{"compound": "Li2Al6Ga3Ag intermetallic", "space_group": "Pnnm", "method": "ML-DFT (r2SCAN)", "C33 [GPa]": 126}
{"compound": "Pd4Pt4Ga intermetallic", "space_group": "I4/mmm", "method": "ML-DFT (r2SCAN)", "C33 [GPa]": 264}
{"compound": "KGd(SO4)2·H2O", "space_group": "P21/c", "method": "ML-DFT (r2SCAN)", "C33 [GPa]": 75}
{"compound": "Ca3Sc10Zn15Bi2 intermetallic", "space_group": "I4/mmm", "method": "ML-DFT (r2SCAN)", "C33 [GPa]": 104}
{"compound": "SrIr2In3 intermetallic", "space_group": "Cmcm", "method": "ML-DFT (r2SCAN)", "C33 [GPa]": 196}
{"compound": "AgVF6 (silver vanadium fluoride)", "space_group": "R-3", "method": "ML-r²SCAN+U", "C33 [GPa]": 33}
{"compound": "Al2Ti6Pa6Y3Ge6", "space_group": "Pmmm", "method": "ML-DFT (r2SCAN)", "C33 [GPa]": 174}
{"compound": "CoCaBaGe6N10", "space_group": "P3", "method": "ML-DFT (r2SCAN)", "C33 [GPa]": 239}
{"compound": "NbAl8Cr2Mo", "space_group": "P1", "method": "ML-DFT (r2SCAN)", "C33 [GPa]": 255}
{"compound": "La5CoAl2 intermetallic", "space_group": "Pbam", "method": "ML-DFT (r2SCAN)", "C33 [GPa]": 63}
{"compound": "Ba2AgLa3Sn4", "space_group": "P-4m2", "method": "ML-DFT (r2SCAN)", "C33 [GPa]": 69}
{"compound": "CdInZnBi intermetallic", "space_group": "Pmmm", "method": "ML-r²SCAN+rVV10", "C33 [GPa]": 62}
{"compound": "TaBaO3Cl", "space_group": "Pnma", "method": "ML-DFT (r2SCAN)", "C33 [GPa]": 112}
{"compound": "Ca6AgZn5 intermetallic", "space_group": "Cmmm", "method": "ML-DFT (r2SCAN)", "C33 [GPa]": 56}
{"compound": "HfZrNiGa intermetallic", "space_group": "P4mm", "method": "ML-DFT (r2SCAN)", "C33 [GPa]": 178}
{"compound": "Rh5WMo6 intermetallic", "space_group": "Immm", "method": "ML-DFT (r2SCAN)", "C33 [GPa]": 487}
{"compound": "AgCd2AlO4 (silver cadmium aluminum oxide)", "space_group": "I-42m", "method": "ML-DFT (r2SCAN)", "C33 [GPa]": 117}
{"compound": "Cr2IrB2 (chromium iridium boride)", "space_group": "Pnnm", "method": "ML-DFT (r2SCAN)", "C33 [GPa]": 391}
{"compound": "Ga2BaTe2Se2", "space_group": "Cccm", "method": "ML-r²SCAN+rVV10", "C33 [GPa]": 46}
{"compound": "TiZrHf2C2N8", "space_group": "P4mm", "method": "ML-r²SCAN+rVV10", "C33 [GPa]": 296}
{"compound": "Mn2CrSnO6 (manganese chromium tin oxide)", "space_group": "P1", "method": "ML-r²SCAN+U", "C33 [GPa]": 275}
{"compound": "Hf5Ti5Zn3Au2 intermetallic", "space_group": "P-1", "method": "ML-DFT (r2SCAN)", "C33 [GPa]": 197}
{"compound": "HfNi4Al3 intermetallic", "space_group": "P4/mmm", "method": "ML-DFT (r2SCAN)", "C33 [GPa]": 220}
{"compound": "Zr3Te4Se2", "space_group": "C2/m", "method": "ML-DFT (r2SCAN)", "C33 [GPa]": 64}